Machine-learning estimates for possibly hypothetical materials.

[ML-r²SCAN+rVV10] NbReS6 (101) surface (space group P-421m, no. 113): ionization energy = 5.4 eV
[ML-r2SCAN meta-GGA] C18H20N2O14S2 (001) surface (space group P-1, no. 2): ionization energy = 6.2 eV
[ML-r2SCAN meta-GGA] As2Cs2O8Sn (0001) surface (space group P-3, no. 147): ionization energy = 5.5 eV
[ML-r2SCAN meta-GGA] O8Pt2Si3 (100) surface (space group C2/m, no. 12): ionization energy = 5.6 eV